These calculated values have been blurred a little, so none is exact

approximate HSE06 predicts that a vacancy of C next to interstitial H in 3C-SiC in F-43m has a binding energy (positive if they attract) (v_C(+2) + H_i(-1) → v_C–H_i(+1)) of 2.38 eV. approximate r2SCAN gives In_Cd with a neighbouring V_Cd [-1] in CdTe (zinc-blende) a migration barrier (in all three dimensions) of 1.05 eV. approximate HSE06 gives interstitial Ni diffusion in AlAs in F-43m (zinc-blende, charge 0) a migration enthalpy (in all three dimensions) of 0.84 eV. approximate HSE06 gives a nearest-neighbor pair of Si in place of one Ga atom and Mn on the Ga site in wurtzite GaN an energy released by the reaction Mn_Ga(-1) + Si_Ga(+1) → Mn_Ga–Si_Ga(0) of 0.53 eV.